Estimated by a model fitted to DFT

## o-hafnium oxide (Pca21), P–vacancy defect pair (PO–VHf)
estimated HSE06 results
remark: shallow levels aren't counted
transition level below conduction band (-1/-3): 2.6 eV